Rough figures, taken from calculations and perturbed at random

Within approximate r2SCAN meta-GGA, Co hopping between interstitial positions in TiO2 (P42/mnm) (rutile, charge state +3) (remark: 1 of the search's elastic bands or relaxations gave no result, which could hide a lower path; The test that the top is a first-order saddle didn't settle; At the highest saddle the closed shell isn't the lowest electronic state; If the spin changes on the way, to 2 unpaired electrons, the barrier in r2SCAN could be as low as 1.09 eV; If the spin changes on the way, to 2 unpaired electrons, the barrier in HSE06 could be as low as 0.88 eV; If the spin changes on the way, to 4 unpaired electrons, the barrier in r2SCAN in the smaller cell could be as low as 1.37 eV) is found to have an E_mig along [0 0 1] of 2.17 eV. Within approximate HSE06 hybrid DFT, P hopping between interstitial positions in ZnS (F-43m) (zinc-blende, charge state -1) is found to have a three-dimensional migration energy of 1.03 eV.